These calculated values have been blurred a little, so none is exact

At the approximate HSE06 level, a vacancy of O next to a vacancy of O in beta-Ga2O3 in C2/m shows an ε(+2/0) − Ev of 3.02 eV.
At the approximate HSE06 level, a complex of N substituting for C and B substituting for C (NC–BC) in zinc-blende carborundum shows an ε(+1/0) − Ev of 0.47 eV.
According to approximate HSE06, Al vacancy in wurtzite AlN in P63mc (remark: v_Al can rearrange into a lower defect) has an ε(-2/-3) − Ev of 2.76 eV.
According to approximate HSE06, As on N's site next to a vacancy of N in wurtzite GaN in P63mc has an ε(+1/0) − Ev of 2.84 eV.
At the approximate HSE06 level, Ti on In's site next to a vacancy of In in bixbyite In2O3 in Ia-3 (remark: the host may rearrange around Ti_In–v_In(+1)) shows an ε(+1/-2) − Ev of 1.55 eV.
According to approximate HSE06, Al on Zr's site next to Ta on Hf's site in HfZrO4 in Pc (an ordered alloy) (remark: some electrons of Al_Zr–Ta_Hf(-3) may be the host's own) has an ε(-2/-3) − Ev of 5.43 eV.
At the approximate HSE06 level, a complex of N substituting for O and F substituting for O (NO–FO) in monoclinic zirconium oxide in P2_1/c (remark: F_O–N_O(+6) may not be converged; F_O–N_O(+5) may not be converged) shows an ε(+6/+5) − Ev of 1.58 eV.
At the approximate HSE06 level, F on O's site next to Si on La's site in hexagonal La2O3 in P-3m1 (remark: some electrons of F_O–Si_La(-5) may be the host's own; F_O–Si_La(-5) may not be converged; the host may rearrange around F_O–Si_La(-5)) shows an ε(0/-5) − Ev of 4.57 eV.
According to approximate HSE06, a complex of W substituting for In and Li substituting for Zn (WIn–LiZn) in monoclinic InGaZnO4 (indium gallium zinc oxide) in P2/m (long-range-ordered alloy) has an ε(+2/+1) − Ev of 2.31 eV.
At the approximate HSE06 level, C on B's site next to Si on B's site in h-BN in P63/mmc shows an acceptor ionization energy (0/-1) of 4.47 eV.
According to approximate HSE06, a complex of F substituting for O and F substituting for O (FO–FO) in theta-aluminium oxide has an ε(-1/-2) − Ev of 6.15 eV.
At the approximate HSE06 level, F on O's site next to Sr on Hf's site in HfO2 in Pca21 shows an ε(-1/-3) − Ev of 5.26 eV.
According to approximate HSE06, a complex of C substituting for Si and Al substituting for Si (CSi–AlSi) in β-trisilicon tetranitride in P6_3/m has an ε(-2/-3) − Ev of 5.07 eV.
According to approximate HSE06, a complex of a vacancy on the O sublattice and C substituting for O (VO–CO) in α-quartz silicon(IV) oxide in P3_221 (remark: C_O–v_O(+1) has rearranged away from the named sites; C_O–v_O(0) has rearranged away from the named sites) has an ε(+1/0) − Ev of 3.53 eV.